Machine-learning estimates, not calculations

When Pnma NiGe(011) on P63/mmc Cr2AlC(0001) is calculated with estimated r2SCAN+rVV10, the work of separation is 3.7 J/m².